At the ML-r2SCAN+rVV10 with HSE06 band edges level, the GeF2(011)/ZnSnF6(11-20) interface shows a VBO (GeF2 relative to ZnSnF6) of 3.67 eV.